Surrogate-model predictions

[ML-predicted r²SCAN+rVV10] film of orthorhombic V₃B₄ (001) on trigonal BaMg₂As₂ (0001) (remark: this method failed a lab check: work of separation): ideal work of separation = 1.79 J/m²
[ML-predicted r²SCAN+rVV10] film of rock-salt KH (100) on orthorhombic CaCl₂ (010): ideal work of separation = 0.32 J/m²
[ML-predicted r²SCAN+rVV10] film of cubic LuPd (111) on orthorhombic TlF (001) (remark: this method failed a lab check: work of separation): ideal work of separation = 1.73 J/m²
[ML-predicted r²SCAN+rVV10] Fd-3m YRh2(111) on P63/mmc Ti3SiC2(0001): ideal work of separation = 4.57 J/m²
[ML-predicted r²SCAN+rVV10] film of bcc Li (111) on orthorhombic Ti₃B₄ (001): ideal work of separation = 1.52 J/m²
[ML-predicted r²SCAN+rVV10] P6/mmm AlB2(10-11) on P63/mmc MoS2(0001) (remark: this method failed a lab check: work of separation): ideal work of separation = 0.46 J/m²
[ML-predicted r²SCAN+rVV10] P63/m Nb3Se4(10-10) on I41md TaAs(001): ideal work of separation = 2.05 J/m²
[ML-predicted r²SCAN+rVV10] RuAl (110) in contact with W₂B (101) (remark: this method has passed no lab check, and failed one on pairs that react): ideal work of separation = 4.78 J/m²
[ML-predicted r²SCAN+rVV10] Pb (001) in contact with Al-terminated V₂AlC (0001) (remark: this method has passed no lab check, and failed one on pairs that react): ideal work of separation = 1.38 J/m²
[ML-predicted r²SCAN+rVV10] P-62m Pt2Ge(10-10) on Pmmn RuB2(001): ideal work of separation = 3.62 J/m²
[ML-predicted r²SCAN+rVV10] film of hexagonal Ru (0001) on rhombohedral Y₂C (0001): ideal work of separation = 3.66 J/m²
[ML-predicted r²SCAN+rVV10] film of fcc Pb (111) on bcc Cr (111): ideal work of separation = 2.22 J/m²